Estimates for ideal, clean interfaces

{"compound": "Fm-3m Ag(100) on P-6m2 WC(11-20)", "method": "ML-r²SCAN+rVV10", "work of separation [J/m²]": 2.68}
{"compound": "film of ScPd3(111) (Pm-3m) on MnPt(101) (P4/mmm)", "method": "ML-r²SCAN+rVV10", "work of separation [J/m²]": 3.8}
{"compound": "film of YCu5(10-10) (P6/mmm) on MoTe2(001) (P21/m)", "method": "ML-r²SCAN+rVV10", "work of separation [J/m²]": 1.48}
{"compound": "film of Ni3Sn4(100) (C2/m) on HfZrO4(101) (P-1) [baddeleyite (-101)]", "method": "ML-r²SCAN+rVV10", "remark": "this method failed a lab check: work of separation", "work of separation [J/m²]": 1.27}
{"compound": "film of Hf3Ge2(111) (P4/mbm) on Zn(0001) (P63/mmc)", "method": "ML-r²SCAN+rVV10", "work of separation [J/m²]": 2.68}
{"compound": "film of Mo3Ga(110) (Pm-3n) on Sc2Te3(001) (Fddd)", "method": "ML-r²SCAN+rVV10", "remark": "this method failed a lab check: work of separation", "work of separation [J/m²]": 1.88}
{"compound": "film of PbTe(100) (Fm-3m) on Ca4Sb2O(001) (I4/mmm)", "method": "ML-r²SCAN+rVV10", "work of separation [J/m²]": 0.92}
{"compound": "RuAl(110)/Sr-terminated orthorhombic perovskite-structured SrZrO3(010) interface", "method": "ML-r²SCAN+rVV10", "remark": "this method failed a lab check: a work of adhesion's change between two substrates", "work of separation [J/m²]": 0.99}
{"compound": "film of IrO2(100) (P42/mnm) on CaPdF6(01-12) (R-3)", "method": "ML-r²SCAN+rVV10", "remark": "this method failed a lab check: work of separation", "work of separation [J/m²]": 1.51}
{"compound": "Pmmn CuTe(001) on P-3m1 MgBe2N2(0001)", "method": "ML-r²SCAN+rVV10", "remark": "this method failed a lab check: work of separation", "work of separation [J/m²]": 0.28}
{"compound": "R3m CsGeI3(11-20) on I-42d CdSnAs2(110)", "method": "ML-r²SCAN+rVV10", "work of separation [J/m²]": 0.35}
{"compound": "P63/mmc Ti(0001) on Fm-3m Rb2S(111)", "method": "ML-r²SCAN+rVV10", "remark": "this method failed a lab check: work of separation", "work of separation [J/m²]": 0.69}
{"compound": "film of Ni3S2(21-31) (R32) on SrPd5(0001) (P6/mmm)", "method": "ML-r²SCAN+rVV10", "work of separation [J/m²]": 2.19}
{"compound": "film of KF(100) (Fm-3m) on HfO2(100) (P42/nmc)", "method": "ML-r²SCAN+rVV10", "work of separation [J/m²]": 0.83}
{"compound": "film of Co2AlSi2(01-11) (P-3m1) on BiNbO4(010) (Pnna)", "method": "ML-r²SCAN+rVV10", "remark": "this method failed a lab check: work of separation", "work of separation [J/m²]": 0.88}
{"compound": "film of Ti5Si4(101) (P41212) on TiB2(10-12) (P6/mmm)", "method": "ML-r²SCAN+rVV10", "work of separation [J/m²]": 4.14}
{"compound": "film of Mg(0001) (P63/mmc) on Ta2AlC(0001) (P63/mmc)", "method": "ML-r²SCAN+rVV10", "work of separation [J/m²]": 3.55}
{"compound": "film of CuS2(100) (Pa-3) on NdS2(010) (P21/c)", "method": "ML-r²SCAN+rVV10", "remark": "this method failed a lab check: work of separation", "work of separation [J/m²]": 0.76}
{"compound": "Ca(001) on ZrO2-ended BaZrO3(001) (cubic perovskite structure)", "method": "ML-r²SCAN+rVV10", "remark": "this method failed a lab check: a work of adhesion's change between two substrates", "work of separation [J/m²]": 1.01}
{"compound": "Y(0001) on TaN(001) (rock salt structure)", "method": "ML-r²SCAN+rVV10", "remark": "this method has passed no lab check, and failed one on pairs that react", "work of separation [J/m²]": 2.73}
{"compound": "film of CoSn(20-21) (P6/mmm) on MgAg(111) (Pm-3m)", "method": "ML-r²SCAN+rVV10", "work of separation [J/m²]": 1.99}
{"compound": "Y(0001)/scheelite-structured PbWO4(001) interface", "method": "ML-r²SCAN+rVV10", "remark": "this method failed a lab check: a work of adhesion's change between two substrates", "work of separation [J/m²]": 2.09}
{"compound": "R-3m B(11-20) on Pmc21 ScAlN2(110) [wurtzite (10-10)]", "method": "ML-r²SCAN+rVV10", "work of separation [J/m²]": 4}
{"compound": "film of LaCuOSe(102) (P4/nmm) on PtAs2(100) (Pa-3)", "method": "ML-r²SCAN+rVV10", "work of separation [J/m²]": 0.85}
{"compound": "film of Hf5Ge3(10-11) (P63/mcm) on As(0001) (R-3m)", "method": "ML-r²SCAN+rVV10", "work of separation [J/m²]": 2.15}
{"compound": "film of ZnAs(010) (Pbca) on Ge(100) (Fd-3m)", "method": "ML-r²SCAN+rVV10", "work of separation [J/m²]": 1.24}
{"compound": "film of Y2O3(110) (Ia-3) on In2O3(110) (Ia-3)", "method": "ML-r²SCAN+rVV10", "work of separation [J/m²]": 2.79}
{"compound": "CuPd(110)/wurtzite-structured GaN(10−10) interface", "method": "ML-r²SCAN+rVV10", "remark": "this method failed its lab check", "work of separation [J/m²]": 2.18}
{"compound": "film of TiAl3(101) (I4/mmm) on Mg(10-11) (P63/mmc)", "method": "ML-r²SCAN+rVV10", "work of separation [J/m²]": 2.12}
{"compound": "film of La(111) (Fm-3m) on ErMg(100) (Pm-3m)", "method": "ML-r²SCAN+rVV10", "work of separation [J/m²]": 1.88}
{"compound": "film of Hf5Si3(0001) (P63/mcm) on AuZn(111) (Pm-3m)", "method": "ML-r²SCAN+rVV10", "work of separation [J/m²]": 3.92}
{"compound": "film of Pd(111) (Fm-3m) on Si3N4(0001) (P63/m)", "method": "ML-r²SCAN+rVV10", "remark": "this method failed a lab check: work of separation", "work of separation [J/m²]": 3.04}